Surrogate-model predictions for possibly hypothetical materials (not calculations)

According to ML-DFT-r2SCAN, LiNiPtSb (P-3m1) has a plasma frequency of 5.37 eV.
At the ML-DFT-r2SCAN level, Au2CaMg9 (P321) shows a plasma frequency of 4.44 eV.
According to ML-DFT-r2SCAN, AlHfMn4 (F-43m) has a plasma frequency of 2.09 eV.
At the ML-DFT-r2SCAN level, Ag2PdPt3 (P-3m1) shows a plasma frequency of 6.44 eV.
According to ML-r2SCAN+rVV10, Be3Bi2P4 (C2/c) has a plasma frequency of 1.85 eV.
At the ML-r2SCAN+rVV10 level, PtZr3 (Cmcm) shows a plasma frequency of 2.78 eV.
At the ML-DFT-r2SCAN level, Ac3Ga3Ge4In3Ir4Ni3 (P4/mmm) shows a plasma frequency of 3.35 eV.
At the ML-r2SCAN+U level, Co2CsP6S18 (C2/m) shows a plasma frequency of 0.50 eV.
At the ML-DFT-r2SCAN level, Dy2InNi2 (Cmmm) shows a plasma frequency of 4.43 eV.
At the ML-DFT-r2SCAN level, CuPd8Pt7TiZn (F-43m) shows a plasma frequency of 4.19 eV.
According to ML-DFT-r2SCAN, Sr2CuHfSe5 (Cmc21) has a plasma frequency of 1.62 eV.
According to ML-DFT-r2SCAN, Ga2NiPr (Cmmm) has a plasma frequency of 4.34 eV.
According to ML-DFT-r2SCAN, Cu3Li2Zn (P2_12_12) has a plasma frequency of 6.50 eV.
According to ML-DFT-r2SCAN, CaLaY2 (R3m) has a plasma frequency of 1.75 eV.
At the ML-DFT-r2SCAN level, InSiPd2Ru6Pt4 (Cmmm) shows a plasma frequency of 4.03 eV.
At the ML-DFT-r2SCAN level, CrFeMn2N (P4/mmm) shows a ħω_p (r²SCAN) of 3.51 eV.
At the ML-DFT-r2SCAN level, Cu8La4ScY21Zn8 (Immm) shows a plasma frequency of 1.79 eV.
According to ML-DFT-r2SCAN, Sr3Ca15Ge16 (Immm) has a plasma frequency of 1.54 eV.
At the ML-DFT-r2SCAN level, Co7Fe3Ni14Rh6 (C2/m) shows a plasma frequency of 4.70 eV.
According to ML-DFT-r2SCAN, Ag9SnYb15Zn (Pnma) has a plasma frequency of 1.66 eV.
At the ML-DFT-r2SCAN level, PbSeTa2 (P4/nmm) shows a plasma frequency of 3.21 eV.
At the ML-DFT-r2SCAN level, Ga4Sr4Zn3 (P2/m) shows a plasma frequency of 3.45 eV.
At the ML-DFT-r2SCAN level, Al7LaSc5 (Imm2) shows a plasma frequency of 2.73 eV.
At the ML-DFT-r2SCAN level, Ca6Fe3PdPt8 (P3m1) shows a plasma frequency of 2.57 eV.
At the ML-DFT-r2SCAN level, Hf5TiMn2Ga3Fe (Cmmm) shows a plasma frequency of 2.38 eV.
According to ML-DFT-r2SCAN, Ga3GeRh4 (I4/mmm) has a plasma frequency of 5.36 eV.
According to ML-DFT-r2SCAN, In5Ir3MgNi3 (P2) has a plasma frequency of 3.46 eV.
According to ML-DFT-r2SCAN, Mn5Ti2W8 (Pm) has a plasma frequency of 2.46 eV.
According to ML-DFT-r2SCAN, Sr2Mg12Cu7 (P-6) has a plasma frequency of 4.60 eV.
According to ML-DFT-r2SCAN, LiMoRh6 (P4/mmm) has a plasma frequency of 5.36 eV.
According to ML-DFT-r2SCAN, CoCu2Fe (R-3m) has a plasma frequency of 6.56 eV.
According to ML-DFT-r2SCAN, C7IrMo7Ta (P4/mmm) has a plasma frequency of 4.81 eV.